Surrogate-model predictions

{"compound": "Si (elemental silicon)", "system": "Kᵢ–Br_{Si}", "method": "surrogate DFT-HSE06", "complex binding energy for (Br_{Si}–Kᵢ) (q = +2) from Br_{Si} (q = +1) + Kᵢ (q = +1) (> 0 is attractive) [eV]": 0.21}
{"compound": "alpha-quartz SiO2", "space_group": "P3221", "system": "C on Si's site next to interstitial vanadium (V, which isn't a vacancy)", "method": "ML-estimated DFT-HSE06", "remark": "shallow levels aren't counted", "(1+/2+) defect level above the top of the valence band [eV]": 3.14}
{"compound": "rutile stannic oxide", "system": "Crᵢ–I_{O}", "method": "ML-predicted DFT-HSE06", "complex binding energy for Fermi level at the conduction band minimum (> 0 is attractive) [eV]": 0.31}
{"compound": "ZrO2", "space_group": "P42/nmc", "system": "As migration by the interstitial mechanism, tetragonal, charge +3", "method": "surrogate DFT-r2SCAN", "migration barrier [eV]": 1.91}
{"compound": "β-gallia", "system": "Crᵢ–In_{Ga}", "method": "ML-estimated DFT-HSE06", "complex binding energy for neutral defects (> 0 is attractive) [eV]": 0.11}
{"compound": "4H-carborundum", "system": "P_{C}–Ni_{C}", "method": "ML-estimated DFT-HSE06", "remark": "shallow levels aren't counted", "(0/1+) defect level above the top of the valence band [eV]": 1.64}
{"compound": "theta-aluminium oxide", "system": "Re_{Al}–Ga_{Al}", "method": "surrogate DFT-HSE06", "complex binding energy for Fermi level in the middle of the gap (> 0 is attractive) [eV]": -0.01}
{"compound": "monoclinic hafnium dioxide", "system": "Feᵢ–Si_{Hf}", "method": "ML-predicted DFT-HSE06", "complex binding energy for (Si_{Hf}–Feᵢ) (q = -2) from Si_{Hf} (q = -2) + Feᵢ (q = 0) (> 0 is attractive) [eV]": 1.15}